Estimated by a model fitted to DFT

[ML-predicted r²SCAN+rVV10] tetragonal FePt(001) deposited on hexagonal SrPd5(10-10): interfacial work of separation = 3.78 J m-2
[ML-predicted r²SCAN+rVV10] B-terminated ScB2(11−21)–Nb(110) interface (remark: this method has passed no lab check, and failed one on pairs that react): interfacial work of separation = 4.94 J m-2
[ML-predicted r²SCAN+rVV10] tetragonal Ti5Se4(110) deposited on β-Mn-type Mo3Al2C(100): interfacial work of separation = 2.27 J m-2
[ML-predicted r²SCAN+rVV10] Cu3Au-type PaIr3(100) deposited on cubic NiMnSb(110): interfacial work of separation = 3.95 J m-2
[ML-predicted r²SCAN+rVV10] antifluorite Rh2P(110) deposited on monoclinic MoO2(100): interfacial work of separation = 1.5 J m-2
[ML-predicted r²SCAN+rVV10] orthorhombic VB(001) deposited on hexagonal YGa2(11-20): interfacial work of separation = 3 J m-2
[ML-predicted r²SCAN+rVV10] P-6m2 WC(10-11) on R-3m Sb(0001): interfacial work of separation = 1.83 J m-2
[ML-predicted r²SCAN+rVV10] orthorhombic Pt3Ge2(100) deposited on B2 TiRe(111): interfacial work of separation = 4.67 J m-2
[ML-predicted r²SCAN+rVV10] TaSi2(0001)–V(110) interface (remark: this method has passed no lab check, and failed one on pairs that react): interfacial work of separation = 5.54 J m-2
[ML-predicted r²SCAN+rVV10] γ′-Cu3Al(001) deposited on tetragonal Ga2Te5(100) (remark: this method failed a lab check: work of separation): interfacial work of separation = 0.95 J m-2
[ML-predicted r²SCAN+rVV10] P-6m2 MoC(10-10) on I41/amd Sn(100): interfacial work of separation = 1.95 J m-2
[ML-predicted r²SCAN+rVV10] cubic ScAl3(110) deposited on cubic Laves phase PrPt2(100): interfacial work of separation = 3.31 J m-2
[ML-predicted r²SCAN+rVV10] I4/mcm Pt3Ge(101) on P3121 AlPO4(0001) (remark: this method failed a lab check: work of separation): interfacial work of separation = 1.33 J m-2
[ML-predicted r²SCAN+rVV10] orthorhombic CaSO4(001) deposited on tetragonal HfO2(101): interfacial work of separation = 0.9 J m-2
[ML-predicted r²SCAN+rVV10] hexagonal WN(10-10) deposited on rhombohedral BaSnF6(11-20) (remark: this method failed a lab check: work of separation): interfacial work of separation = 0.56 J m-2
[ML-predicted r²SCAN+rVV10] half-Heusler NbFeSb(110) deposited on hexagonal GaN(11-20): interfacial work of separation = 1.86 J m-2
[ML-predicted r²SCAN+rVV10] Fm-3m Ni(110) on I4/mcm Ta2Ni(110): interfacial work of separation = 5.39 J m-2
[ML-predicted r²SCAN+rVV10] fcc Au(100) deposited on trigonal Se(10-10) (remark: this method failed a lab check: work of separation): interfacial work of separation = 0.88 J m-2
[ML-predicted r²SCAN+rVV10] Fm-3m PbS(100) on Fm-3m NiO(100): interfacial work of separation = 0.78 J m-2
[ML-predicted r²SCAN+rVV10] hexagonal Sc5Ge3(10-10) deposited on tetragonal InGaAs2(112) [zincblende (110)] (remark: this method failed a lab check: work of separation): interfacial work of separation = 2.1 J m-2
[ML-predicted r²SCAN+rVV10] C54-type TiSi2(010)–Rh(001) interface (remark: this method has passed no lab check, and failed one on pairs that react): interfacial work of separation = 5.27 J m-2
[ML-predicted r²SCAN+rVV10] hexagonal FeSn(10-10) deposited on tetragonal MgF2(101) (remark: this method failed a lab check: work of separation): interfacial work of separation = 0.42 J m-2
[ML-predicted r²SCAN+rVV10] Fm-3m Ca(100) on P6/mmm NbAu2(10-10): interfacial work of separation = 2.96 J m-2
[ML-predicted r²SCAN+rVV10] Pm-3m LuPd(110) on I-42d SiO2(001) (remark: this method failed a lab check: work of separation): interfacial work of separation = 2.76 J m-2
[ML-predicted r²SCAN+rVV10] rhombohedral YI3(0001) deposited on β-FeSi2(110): interfacial work of separation = 0.36 J m-2
[ML-predicted r²SCAN+rVV10] cubic DyH2(111) deposited on monoclinic MnPS3(001) (remark: this method failed a lab check: work of separation): interfacial work of separation = 1.25 J m-2
[ML-predicted r²SCAN+rVV10] R-3m Tl2O(0001) on P63mc InN(0001)A: interfacial work of separation = 1.2 J m-2
[ML-predicted r²SCAN+rVV10] Pm-3m ScRh3(100) on R-3m TlSbTe2(0001) (remark: this method failed a lab check: work of separation): interfacial work of separation = 1.53 J m-2
[ML-predicted r²SCAN+rVV10] Fm-3m VH2(111) on Pnma MoGe2(101): interfacial work of separation = 2.15 J m-2
[ML-predicted r²SCAN+rVV10] hexagonal SrPd5(10-10) deposited on tetragonal CrO2(101): interfacial work of separation = 2.23 J m-2
[ML-predicted r²SCAN+rVV10] tetragonal NbAs(001) deposited on monoclinic TaSe3(10-2): interfacial work of separation = 2.7 J m-2
[ML-predicted r²SCAN+rVV10] α-cristobalite-type SiO2(001)–Os(0001) interface (remark: this method failed a lab check: a work of adhesion's change between two substrates): interfacial work of separation = 2.03 J m-2